Machine-learning estimates (not first-principles results)

Formula  Functional  Remark  Work of separation W_sep [J/m^2]
Zn(0001) on HfO2(001) (baddeleyite structure)  ML-r2SCAN+rVV10  this method failed a lab check  0.6
Pd(001) on a B-ended aluminium diboride-structured VB2(0001) substrate  ML-r2SCAN+rVV10  this method failed a lab check  4.2
Mo(110) on a rock salt-structured TaC(001) substrate  ML-r2SCAN+rVV10  this method failed a lab check  3.9
Sr(001) on a Ta-ended ε-Fe2N-structured Ta2N(0001) substrate  ML-r2SCAN+rVV10  this method failed a lab check  2.0
Au(111) on an orthorhombic perovskite-structured CaZrO3(001) substrate  ML-r2SCAN+rVV10  this method failed a lab check  0.8
W(110) on a Ga2O3(0001) (corundum type) substrate  ML-r2SCAN+rVV10  this method failed a lab check  1.7
NiAl(110) on a Si-ended X1 oxyorthosilicate-structured La2SiO5(010) substrate  ML-r2SCAN+rVV10  this method failed a lab check  0.9
RuAl(110) on N-ended TaN(11−21) (ε-TaN structure)  ML-r2SCAN+rVV10  this method failed a lab check  3.2